Estimated by a model fitted to DFT

1. Al(111)/ZrH2(101) stack: ML-r2SCAN+rVV10 ideal work of separation (W_sep) 1.9 J m-2
2. Cu2SnTe3(010)/Na3PaF8(110) stack: ML-r2SCAN+rVV10 (remark: this method failed a lab check: work of separation) ideal work of separation (W_sep) 0.19 J m-2
3. Pm-3m AuZn(111) on P63/mcm Ta5N6(0001): ML-r2SCAN+rVV10 ideal work of separation (W_sep) 2.43 J m-2
4. W(110)–C40-type NbSi2(11−21) interface: ML-r2SCAN+rVV10 (remark: this method has passed no lab check, and failed one on pairs that react) separation work 4.62 J m-2
5. KLuS2(10-14)/AgYTe2(100) stack: ML-r2SCAN+rVV10 ideal work of separation (W_sep) 0.27 J m-2
6. Pm-3n Nb3Au(111) on Fd-3m NdMg2(111): ML-r2SCAN+rVV10 ideal work of separation (W_sep) 2.85 J m-2
7. V(110)–shcherbinaite-type V2O5(001) interface: ML-r2SCAN+rVV10 (remark: this method failed a lab check: a work of adhesion's change between two substrates) separation work 3.83 J m-2
8. ErMg(111)/NbPd3(001) stack: ML-r2SCAN+rVV10 ideal work of separation (W_sep) 3.63 J m-2
9. YB6(111)/TaO2(101) stack: ML-r2SCAN+rVV10 ideal work of separation (W_sep) 2.27 J m-2
10. SiS2(010)/InGaN2(010) [wurtzite (10-10)] stack: ML-r2SCAN+rVV10 ideal work of separation (W_sep) 0.39 J m-2
11. Nb2B3(010)/Rh(111) stack: ML-r2SCAN+rVV10 ideal work of separation (W_sep) 5.21 J m-2
12. RuAl(110)–O-terminated delafossite-type PdCoO2(0001) interface: ML-r2SCAN+rVV10 (remark: this method has passed no lab check, and failed one on pairs that react) separation work 3.73 J m-2